Neural-network predictions for materials that may not exist (not first-principles results):

According to ML-r²SCAN, CaTlS₂ (No. 123) has an estimated band-gap energy of 0.00 eV.
According to ML-r2SCAN+rVV10 with HSE06 band edges, single-layer SnSe₂ on a Pt (111) electrode (remark: this method failed a lab check) has an Ec − EF at the interface of 0.11 eV.
According to ML-r²SCAN, Am₂RuMoO₈ (No. 1) has an electron effective mass of 7.6 m0.
According to ML-r2SCAN+rVV10, Pnnm RuSb2(101) on P4/nmm LaCuOS(001) (remark: this method failed a lab check) has a work of separation per unit area of 1.48 J/m².